Values estimated by a neural network for possibly hypothetical materials (not simulated directly)

1. a-In0.9Hf0.1O1.55 deposited on single-layer MoSe2: ML-r2SCAN with hybrid band edges (remark: a learned potential made the glass; this method failed a lab check) electron barrier height -0.98 eV
2. BaZrS3 (barium zirconium trisulfide) (space group Pnma): ML-DFT (r2SCAN) estimated E_gap 1.26 eV
3. Sr3CuPd2N3 (space group P42/mmc), (001) surface: an ML model of the study of adsorption in HSE06 (starting from r2SCAN's structures) E_ad of H using HSE06 -0.30 eV
4. tetragonal ZrO2(001) on cubic InP(110): ML-r2SCAN+rVV10 (remark: this method failed a lab check) ideal work of separation 0.64 J/m^2
5. As4Cu3O26Sr11W6 (space group P1): ML-DFT (r2SCAN) shear modulus 44.7 GPa
6. VAu2/β-Ga2O3(-201) interface: ML-r2SCAN with HSE06 band edges (remark: this method failed a lab check) Schottky barrier to the conduction band 0.18 eV
7. Lu3Si5/AlGaN2(10-10) interface: ML-DFT (r2SCAN) areal energy density of the interface 0.18 J/m^2
8. MgAl2SiN4 (space group I-42m), neutral N vacancy, N-rich: ML-DFT (r2SCAN) defect formation enthalpy ΔH_f 5.85 eV
9. Br8CsH2Pa (space group P-1), (010) facet: ML-DFT (r2SCAN) IP 7.23 eV
10. TiP (space group Fm-3m), (100) surface: an ML model of the study of adsorption in HSE06 (starting from r2SCAN's structures) E_ad of O using HSE06 -0.12 eV
11. Zn (space group Im-3m), dilute Zr solute: ML-DFT (r2SCAN) heat of solution ΔH_sol from the pure element -0.49 eV
12. CoTi2Tl (space group P6_3/mmc), (0001) facet: ML-DFT (r2SCAN) r2SCAN-calculated fluorine adsorption energy ΔE_F -2.80 eV
13. Cu2S (space group Fmm2), (011) surface: ML-DFT (r2SCAN) γ_surf 0.34 J/m^2
14. amorphous Zn9Te91: ML-r2SCAN+rVV10 (remark: a learned potential made the glass) modulus of elasticity 20.4 GPa
15. F12ThZr2 (space group C2/m): ML-DFT (r2SCAN) formation energy from the elements -3.92 eV atom⁻¹
16. AgAl on amorphous HfSiO4 with 7 O/nm² between them: ML-DFT (r2SCAN) (remark: a learned potential made the glass; this method failed a lab check) effective work function (EWF) 4.29 eV
17. single-layer GaSe supported on TiN(110): ML-r2SCAN+rVV10 energy per unit area to separate the interface into unrelaxed slabs 1.57 J/m^2
18. S5SbSr2Zn (space group Cmc2_1), (010) facet: ML-RPBE E_ads of OH (RPBE) 0.25 eV
19. CuSe2O5 (copper(II) diselenite) (space group C2/c): ML-r2SCAN+rVV10 and HSE06 low-frequency dielectric constant 7.2
20. N6TaTi5 (space group C2/m), (131) facet: ML-DFT (r2SCAN) γ_surf 1.49 J/m^2
21. tetragonal CuGaSe2(110)/hexagonal MoTe2(0001) heterostructure: ML-r2SCAN+rVV10 with HSE06 band edges VBM of CuGaSe2 relative to MoTe2 -0.34 eV
22. CdSnAs2 (cadmium tin diarsenide) (space group P-4m2), (112) facet: ML-DFT (r2SCAN) γ_surf 0.55 J/m^2
23. Au22In9La2Si2 (space group P-3): ML-DFT (r2SCAN) shear modulus 21.0 GPa
24. GeO4Ta (space group C2/c): ML-DD-r2SCANH with spin-orbit coupling estimated E_gap 4.42 eV
25. AlAuLa (space group Imm2): ML-DFT (r2SCAN) plasma energy ħω_p 2.81 eV
26. SiTeS4 (space group P1): ML-r2SCAN+rVV10 B_0 15.4 GPa
27. Ag2GeSe2Te2Zn (space group Pbca): ML-DFT (r2SCAN) low-frequency dielectric constant 12.4
28. Fm-3m LiI(110) on I4/mcm RbN3(101): ML-r2SCAN+rVV10 with HSE06 band edges VBM of LiI relative to RbN3 0.82 eV
29. Au8PdSn2 (space group Immm): ML-DFT (r2SCAN) plasma energy ħω_p 5.65 eV
30. Sc5Ti6Zr (space group Cmmm): ML-DFT (r2SCAN) estimated E_gap 0.00 eV
31. film of TaZr on a-HfSiO4, with 4.5 interfacial O atoms per nm²: ML-DFT (r2SCAN) (remark: a learned potential made the glass) work per unit area to separate the interface without relaxation 2.15 J/m^2
32. amorphous In24Ge76: ML-DFT (r2SCAN) (remark: a learned potential made the glass) static dielectric constant 25.9